IrAlSi (iridium aluminum silicide) (Pmn21)
functional: ML-r2SCAN
cohesive energy with spin-orbit coupling: 5.6 eV/atom

HfAg2SiO5 (Pnma)
functional: ML-r2SCAN
cohesive energy with spin-orbit coupling: 5.7 eV/atom

Pt6As5Si (Immm)
functional: ML-r2SCAN
cohesive energy with spin-orbit coupling: 4.5 eV/atom

BaTlPSe4 (P21/m)
functional: ML-r²SCAN+rVV10
cohesive energy with spin-orbit coupling: 3.5 eV/atom

Sr2Zn2PtAu (P42/mnm)
functional: ML-r2SCAN
cohesive energy with spin-orbit coupling: 3.2 eV/atom

SrPdAgZn2 (P4/nmm)
functional: ML-r2SCAN
cohesive energy with spin-orbit coupling: 2.8 eV/atom

Bi-Ta-Au compound BiTaAu2 (P4/mmm)
functional: ML-r2SCAN
cohesive energy with spin-orbit coupling: 4.0 eV/atom

InCd2IO6 (C2/m)
functional: ML-r2SCAN
cohesive energy with spin-orbit coupling: 3.3 eV/atom

Sr-Pt-Au compound Sr12Pt5Au (C2/m)
functional: ML-r²SCAN+rVV10
cohesive energy with spin-orbit coupling: 3.7 eV/atom

Hf-Ir-Ga compound HfIrGa5 (P4/mmm)
functional: ML-r2SCAN
cohesive energy with spin-orbit coupling: 4.2 eV/atom

Sr2ClO5 (C2)
functional: ML-r2SCAN
cohesive energy with spin-orbit coupling: 4.1 eV/atom

CaCuAl2 (Cmcm)
functional: ML-r2SCAN
cohesive energy with spin-orbit coupling: 3.7 eV/atom